- Sc3MnIr4 (No. 123): ML-r2SCAN Re(ε) at 633 nm -7
- CaDyScSe4 (No. 4): ML-HSE06 (remark: 4f levels left out) predicted SOC-corrected band gap 1.7 eV
- Li4UO5 (No. 87): ML-r2SCAN shifted to the HSE06 gap + SOC coefficient of direct absorption for 589 nm light 0 per μm
- ScGaS3 (No. 62), gallium self-interstitial (Ga_i): ML-HSE06 (remark: further charges may be stable) charge-state transition level (+/0) under the CBM 0.3 eV
- Li3Cu3Ge6Mo16 (No. 19): ML-r2SCAN+U crystal density 8.9 g/cc
- Ba3MgSi2O8 (P42/nbc), at 300 K: ML-r2SCAN percent 4-phonon contribution to τ⁻¹ of heat-carrying phonons 13
- Fe3In2P (No. 63): ML-r2SCAN Im ε_inter at ħω = 0.75 eV 42
- gallium(II) telluride (No. 12), nitrogen substitutional on tellurium (N_Te): ML-r2SCAN+rVV10 with HSE06 band edges (remark: further charges may be stable) charge-state transition level (0/-) under the CBM 1.6 eV
- Mg2OS (No. 160): ML-r2SCAN and r2SCAN+rVV10 maximum polar-mode LO frequency ω_LO 628 cm^-1
- MgCdSi2Sb4 (No. 82): ML-r2SCAN+rVV10 cohesive energy per atom 3.0 eV per atom
- C4H18N2O9P2 (No. 2): ML-r2SCAN + SOC conduction band spin-splitting energy 0 meV
- Zr3Ge (Pmmn): ML-r2SCAN cohesive energy per atom 5.7 eV per atom